Within ML-r2SCAN with HSE06's shift, a-AlZrOxNy (Al:Zr = 52:48, O:N = 49:51) (remark: a learned potential made the glass; this method failed a lab check) is found to have a predicted Tauc gap of 3.43 eV.